compound; theory; density ρ [g/cm^3]
Si–Al–Sn–O–N glass (28.5 at.% Si, 6 at.% Al, 3 at.% Sn, 43.8 at.% O and 18.8 at.% N); an ML model of a learned potential; 2.82